Estimated by a model fitted to DFT

Compound & Theory & Remark & Work of separation [J/m2] \\
\hline
Co$_2$MnAl (110)/YSe (100) stack & ML-predicted r2SCAN+rVV10 & - & 1.86 \\
PtTe (0001)/Ti (0001) stack & ML-predicted r2SCAN+rVV10 & - & 2.48 \\
cubic NaCl(100) on a cubic Rb2PtCl6(110) substrate & ML-predicted r2SCAN+rVV10 & - & 0.14 \\
TaB (111)/δ-NbN (100) stack & ML-predicted r2SCAN+rVV10 & - & 3.24 \\
LaH$_2$ (111)/Ni$_3$P (110) stack & ML-predicted r2SCAN+rVV10 & - & 2.24 \\
I4/mcm RbN3(001) on Fm-3m PbS(110) & ML-predicted r2SCAN+rVV10 & - & 0.4 \\
Ti$_3$SiC$_2$ (10$\bar{1}$2)/MoSi$_2$ (001) stack & ML-predicted r2SCAN+rVV10 & - & 3.54 \\
LiPb (11$\bar{2}$0)/B (01$\bar{1}$2) stack & ML-predicted r2SCAN+rVV10 & this method failed a lab check: work of separation & 2.04 \\
ZnAl$_2$O$_4$ (111)/ScAl$_3$N$_4$ (010) [wurtzite (11-20)] stack & ML-predicted r2SCAN+rVV10 & - & 2.69 \\
Pd$_4$Se (100)/Pt (110) stack & ML-predicted r2SCAN+rVV10 & - & 3.82 \\
R-3m HgIn(01-12) on P-3m1 SrMg2Bi2(10-11) & ML-predicted r2SCAN+rVV10 & this method failed a lab check: work of separation & 0.72 \\
LuPd (110)/GaP (110) stack & ML-predicted r2SCAN+rVV10 & this method failed a lab check: work of separation & 1.95 \\
Hf$_5$Te$_4$ (100)/NiSb (10$\bar{1}$0) stack & ML-predicted r2SCAN+rVV10 & - & 1.26 \\
Co (0001)/CuAl2-type Ta$_2$Si (101) interface & ML-predicted r2SCAN+rVV10 & this method has passed no lab check, and failed one on pairs that react & 4.16 \\
Im-3m Na(100) on Pm-3m ScAl3(100) & ML-predicted r2SCAN+rVV10 & - & 1.01 \\
Pm-3m VIr3(100) on Fm-3m LaMg3(110) & ML-predicted r2SCAN+rVV10 & - & 3.89 \\
Fm-3m ThSe(100) on Pbam PbZrO3(001) & ML-predicted r2SCAN+rVV10 & this method failed a lab check: work of separation & 1.79 \\
TiSe (10$\bar{1}$0)/Os (10$\bar{1}$1) stack & ML-predicted r2SCAN+rVV10 & - & 3.47 \\
R-3m LiPb(11-20) on P21/c La2SiO5(100) & ML-predicted r2SCAN+rVV10 & this method failed a lab check: work of separation & 0.9 \\
P6/mmm LaGa2(0001) on Pm-3m YZn(100) & ML-predicted r2SCAN+rVV10 & - & 3.19 \\
P63/mmc WS2(0001) on R-3m YOF(01-12) & ML-predicted r2SCAN+rVV10 & - & 0.31 \\
Zr$_5$Ge$_3$ (0001)/Pd (110) stack & ML-predicted r2SCAN+rVV10 & - & 5.19 \\
SrHg (100)/MgO (100) stack & ML-predicted r2SCAN+rVV10 & this method failed a lab check: work of separation & 0.48 \\
RbCaF$_3$ (110)/Cu$_2$CdGeTe$_4$ (110) stack & ML-predicted r2SCAN+rVV10 & - & 0.49 \\
ScB$_2$ (11$\bar{2}$0)/ScB$_{12}$ (110) stack & ML-predicted r2SCAN+rVV10 & - & 4.28 \\
Al (111)/orthorhombic perovskite-type LaScO$_3$ (001) interface & ML-predicted r2SCAN+rVV10 & this method failed a lab check: a work of adhesion's change between two substrates & 1.28 \\
Pt$_3$Ge (101)/Si$_2$N$_2$O (100) stack & ML-predicted r2SCAN+rVV10 & this method failed a lab check: work of separation & 2.28 \\
Re (0001)/NiSi$_2$ (111) stack & ML-predicted r2SCAN+rVV10 & - & 3.98 \\
AgIn$_5$Se$_8$ (001)/ZnAl$_2$O$_4$ (100) stack & ML-predicted r2SCAN+rVV10 & - & 0.69 \\
Fm-3m Th(100) on Fd-3m ZrW2(100) & ML-predicted r2SCAN+rVV10 & - & 3.63 \\
YPt$_3$ (110)/Sr$_3$Sn$_2$O$_7$ (100) stack & ML-predicted r2SCAN+rVV10 & this method failed a lab check: work of separation & 1.42 \\
Hf (0001)/Sr-terminated cubic perovskite-type SrVO$_3$ (001) interface & ML-predicted r2SCAN+rVV10 & this method has passed no lab check, and failed one on pairs that react & 1.83 \\